The (130) facet of orthorhombic SnAuPd (Cmcm) was studied in ML-RPBE, where its hydrogen adsorption energy calculated with the RPBE functional equals 0.16 eV.
Within ML-RPBE, the (001) facet of monoclinic Bi3Tc3Ba10O22 (P2/m) is found to have a hydrogen adsorption energy calculated with the RPBE functional of -0.44 eV.
The (001) surface of Zr2SrC (I-42d) was studied in ML-RPBE, where its oxygen adsorption energy calculated with the RPBE functional equals -2.90 eV.
The (112) facet of tetragonal Sn3Sr5 (P4/ncc) was studied in ML-RPBE, where its carbon adsorption energy calculated with the RPBE functional equals 3.33 eV.
The (40-3) facet of monoclinic ordered Ba0.5Sr0.5As (Cm) was studied in ML-RPBE, where its hydrogen adsorption energy calculated with the RPBE functional equals -0.10 eV.
Within ML-RPBE, the (001) facet of tetragonal Nb5Te4 (I4/m) is found to have a nitrogen adsorption energy calculated with the RPBE functional of 0.14 eV.
Within ML-r2SCAN meta-GGA, the (0001) facet of rhombohedral Mo2ZnLi2O8 (R3) is found to have a hydrogen adsorption energy calculated with the r²SCAN functional of 0.70 eV.
Within ML-RPBE, the (104) facet of tetragonal CoBaSb (I4/mmm) is found to have a hydrogen adsorption energy calculated with the RPBE functional of -0.36 eV.
Within ML-BEEF-vdW, on RPBE's structures, the (110) facet of cubic PtCa16S15 (Im-3m) is found to have an E_ads(S) from BEEF-vdW of -0.69 eV.
The (100) facet of orthorhombic ScPrBaTe4 (Pnma) was studied in ML-r2SCAN meta-GGA, where its fluorine adsorption energy calculated with the r²SCAN functional equals -0.92 eV.
The (110) facet of triclinic IrGa7O12 (P-1) was studied in an ML model of the study of adsorption in HSE06 (starting from r²SCAN's structures), where its DFT-HSE06 adsorption energy of atomic hydrogen equals -0.53 eV.
The (112) facet of monoclinic In8Mg2Sb (C2/m) was studied in ML-RPBE, where its *OH adsorption energy ΔE from RPBE equals -0.46 eV.
The (311) facet of cubic CaNi2O4 (Fd-3m) was studied in ML-RPBE, where its chlorine adsorption energy calculated with the RPBE functional equals -0.81 eV.
Within an ML model of the study of adsorption in HSE06+D4 (starting from r²SCAN+rVV10's structures), the (010) surface of Ag2HgGeTe3S (Cm) is found to have a sulfur adsorption energy E_ads at the HSE06-D4 level of 0.31 eV.
Within an ML model of the study of adsorption in HSE06 (starting from r²SCAN's structures), the (100) surface of Ta3Fe2Ni2As4 (Pmc21) is found to have a DFT-HSE06 adsorption energy of atomic hydrogen of -0.95 eV.
The (100) facet of tetragonal PdSn (I-4m2) was studied in an ML model of the study of adsorption in HSE06+D4 (starting from r²SCAN's structures), where its CO adsorption energy (HSE06+D4) equals -0.58 eV.
Within ML-RPBE, the (111) facet of cubic SnInIr (F-43m) is found to have a carbon adsorption energy calculated with the RPBE functional of 3.70 eV.
Within ML-RPBE, the (10-1) facet of monoclinic YN2 (C2/c) is found to have a *OH adsorption energy ΔE from RPBE of -0.58 eV.
Within ML-RPBE, the (411) facet of cubic Ni4SrP12 (Im-3) is found to have an oxygen adsorption energy calculated with the RPBE functional of -0.12 eV.
Within an ML model of the study of adsorption in HSE06+D4 (starting from r²SCAN+rVV10's structures), the (411) facet of tetragonal Ga3NbSc4 (I4/mcm) is found to have a carbon adsorption energy E_ads at the HSE06-D4 level of 0.59 eV.
Within ML-RPBE, the (11-23) facet of rhombohedral Pb2Zr3C2 (R-3m) is found to have a carbon adsorption energy calculated with the RPBE functional of 2.63 eV.
The (001) facet of tetragonal ThSi8TcNi24Os (P4/nmm) was studied in ML-r2SCAN meta-GGA, where its r²SCAN adsorption energy of H2O equals -0.84 eV.
The (210) facet of orthorhombic AlAu (Pnma) was studied in ML-RPBE, where its oxygen adsorption energy calculated with the RPBE functional equals -0.99 eV.
The (116) facet of tetragonal VLuO4 (I4_1/amd) was studied in ML-RPBE, where its *CH3 adsorption energy ΔE from RPBE equals 1.17 eV.
The (10-10) facet of hexagonal VCr2C (P6_3/mmc) was studied in ML-RPBE, where its nitrogen adsorption energy calculated with the RPBE functional equals -1.79 eV.
Within an ML model of the study of adsorption in HSE06+D4 (starting from r²SCAN's structures), the (100) facet of tetragonal ZnZr5Sb2 (I4/mcm) is found to have an oxygen adsorption energy E_ads at the HSE06-D4 level of -3.40 eV.
Within ML-RPBE, the (010) facet of orthorhombic ThGeO (Pmmm) is found to have a hydrogen adsorption energy calculated with the RPBE functional of -0.23 eV.
Within ML-RPBE, the (001) facet of orthorhombic HgHf3C (Cmcm) is found to have a nitrogen adsorption energy calculated with the RPBE functional of -2.94 eV.
Within an ML model of the study of adsorption in HSE06 (starting from r²SCAN's structures), the (001) surface of ZrTi2C3 (Immm) is found to have a DFT-HSE06 adsorption energy of atomic hydrogen of -0.74 eV.
The (120) facet of orthorhombic Zn2MgO3 (Pca2_1) was studied in an ML model of the study of adsorption in HSE06+D4 (starting from r²SCAN's structures), where its chlorine adsorption energy E_ads at the HSE06-D4 level equals 0.23 eV.
The (10-11) surface of PtZn2Ga (P63/mmc) was studied in ML-r2SCAN meta-GGA, where its fluorine adsorption energy calculated with the r²SCAN functional equals -1.08 eV.
The (001) facet of tetragonal Ni3Cu6Zn3La8Ca4 (I4/mmm) was studied in ML-RPBE, where its carbon adsorption energy calculated with the RPBE functional equals 2.47 eV.